Machine-learning estimates, not calculations

hafnon, HfSiO4, K-on-Si substitution paired with a single Hf interstitial at nearest-neighbour distance
functional: surrogate HSE06
neutral binding energy: 12.06 eV